monoclinic In₅Si₃AsP₇ [#9] was studied in ML-r²SCAN+rVV10, where its shear modulus μ equals 32.6 GPa.

Within ML-DFT-r2SCAN, monoclinic InScPd₂Co₂ [#12] is found to have a shear modulus μ of 46.3 GPa.

cubic NbV₂O₇ [#205] was studied in ML-DFT-r2SCAN, where its shear modulus μ equals 32.9 GPa.

C17H16N4 [Pc] was studied in ML-r²SCAN+rVV10, where its shear modulus μ equals 5.1 GPa.

Sc3MnRu2 [P4/mmm] was studied in ML-DFT-r2SCAN, where its shear modulus μ equals 53 GPa.

monoclinic CaGaTaO₅ [#15] was studied in ML-DFT-r2SCAN, where its shear modulus μ equals 52 GPa.

BaSn2VF8 [P21/m] was studied in ML-r²SCAN+U, where its shear modulus μ equals 15.7 GPa.

Within ML-DFT-r2SCAN, rhombohedral Ti₂AlRu [#160] is found to have a shear modulus μ of 77 GPa.

Within ML-r²SCAN+U, monoclinic GaNbSi₂₂O₄₈ [#5] is found to have a shear modulus μ of 37.2 GPa.

Within ML-DFT-r2SCAN, monoclinic KPrSiTe₄ [#4] is found to have a shear modulus μ of 9.3 GPa.

Within ML-DFT-r2SCAN, hexagonal Sr₃CaGe₂Au₂ [#186] is found to have a shear modulus μ of 22.7 GPa.

Within ML-DFT-PBEsol, hexagonal PrMo₂Al₃ [#191] is found to have a shear modulus μ of 73 GPa.

ZrScRuO6 [C2] was studied in ML-DFT-r2SCAN, where its shear modulus μ equals 87 GPa.

Within ML-r²SCAN+rVV10, monoclinic K₃Ba₂YOs₄O₁₆ [#5] is found to have a shear modulus μ of 59 GPa.

Within ML-DFT-r2SCAN, orthorhombic Ni₂SGe₃ [#20] is found to have a shear modulus μ of 57 GPa.

Within ML-DFT-r2SCAN, tetragonal MgCrRu₂ [#122] is found to have a shear modulus μ of 81 GPa.